Chapter 3 focuses on Sr2EuTeO6, with an ML-estimated polycrystalline Young's modulus of 133 GPa. Chapter 3 focuses on Ti$_3$Zr$_2$B$_3$N$_2$, with an ML-estimated polycrystalline Young's modulus of 440 GPa.